Sc<sub>2</sub>FeCuO<sub>6</sub> [No. 38]
functional: ML-hybrid DFT (HSE06)
predicted band gap: 1.6 eV

Sc<sub>6</sub>CTe<sub>2</sub>Se<sub>3</sub> [No. 12]
functional: ML-hybrid DFT (HSE06)
predicted band gap: 0.0 eV